According to ML-r2SCAN+rVV10, C2/c SrGeO3(10-1) on F-43m BeSe(100) (remark: this method failed a lab check) has a work per unit area to separate the interface into two free surfaces of 1.07 J m-2. At the ML-r2SCAN+rVV10 level, In6S7(001) covered by MoSi2(101) (remark: this method failed a lab check) shows a work per unit area to separate the interface into two free surfaces of 1.16 J m-2. According to ML-r2SCAN+rVV10, trigonal SiO2(10-10) covered by Nb5Te4(110), lattice match 2 (remark: this method failed a lab check) has a work per unit area to separate the interface into two free surfaces of 1.27 J m-2. At the ML-r2SCAN+rVV10 level, La2Hf2O7(110) covered by CrSb(0001) (remark: this method failed a lab check) shows a work per unit area to separate the interface into two free surfaces of 1.04 J m-2. At the ML-r2SCAN+rVV10 level, BaSnO3(110) covered by ZrCoBi(110) (remark: this method failed a lab check) shows a work per unit area to separate the interface into two free surfaces of 2.54 J m-2. According to ML-r2SCAN+rVV10, OsP2(010) covered by Mo3Ge(100) (remark: this method failed a lab check) has a work per unit area to separate the interface into two free surfaces of 3.34 J m-2. At the ML-r2SCAN+rVV10 level, BaO(100) covered by ZnGeO3(0001) (remark: this method failed a lab check) shows a work per unit area to separate the interface into two free surfaces of 1.26 J m-2. According to ML-r2SCAN+rVV10, BAsO4(100) covered by cubic GaN(110) (remark: this method failed a lab check) has a work per unit area to separate the interface into two free surfaces of 0.98 J m-2. At the ML-r2SCAN+rVV10 level, V3B4(001) covered by IrGe(011) (remark: this method failed a lab check) shows a work per unit area to separate the interface into two free surfaces of 4.04 J m-2. According to ML-r2SCAN+rVV10, P63/mmc BaAgSb(10-12) on P63/mmc K3Bi(0001), fit 2 (remark: this method failed a lab check) has a work per unit area to separate the interface into two free surfaces of 0.64 J m-2. According to ML-r2SCAN+rVV10, I41md TaAs(001) on I41/amd HfSiO4(101) (remark: this method failed a lab check) has a work per unit area to separate the interface into two free surfaces of 2.01 J m-2. At the ML-r2SCAN+rVV10 level, cubic ZnS(110) covered by Ni5Ge3(100) (remark: this method failed a lab check) shows a work per unit area to separate the interface into two free surfaces of 1.33 J m-2. According to ML-r2SCAN+rVV10, CoGa3(100) covered by Zn2SnO4(101) [spinel (111)] (remark: this method failed a lab check) has a work per unit area to separate the interface into two free surfaces of 2.08 J m-2. According to ML-r2SCAN+rVV10, TlCl(100) covered by CoAl(110) (remark: this method failed a lab check) has a work per unit area to separate the interface into two free surfaces of 0.46 J m-2. At the ML-r2SCAN+rVV10 level, cubic CuI(111)A covered by KHgF3(100), lattice match 3 (remark: this method failed a lab check) shows a work per unit area to separate the interface into two free surfaces of 0.96 J m-2. At the ML-r2SCAN+rVV10 level, CaO(100) covered by BaMoO4(001) (remark: this method failed a lab check) shows a work per unit area to separate the interface into two free surfaces of 0.63 J m-2.